Properties predicted by machine learning for known or invented materials (not calculations):

formula	space group	theory	hole eff. mass [m0]
Cs$_2$TlInBr$_6$	No. 156	ML-r²SCAN+rVV10	0.87
C$_{14}$H$_{26}$N$_4$O$_{10}$	No. 2	ML-r²SCAN+rVV10	14.1
Dy(HCO2)3	I41cd	ML-r2SCAN	2.64
K$_3$Rb$_4$Si$_2$NiO$_{10}$	No. 8	ML-r2SCAN	13.1